Crystal & Space group & Case & Method & Migration barrier [eV] \\
\hline
TiC & Fm-3m & Ti migration by the vacancy mechanism, charge: 3, path: the easiest & ML-HSE06 on a learned potential's paths & 3.3 \\